Machine-learning estimates, not calculations

quartz-type GeO2, Li on the Ge sublattice next to the N interstitial | ML-estimated HSE06 (remark: shallow levels aren't counted) | distance of the +2/+1 level below the conduction band: 4.56 eV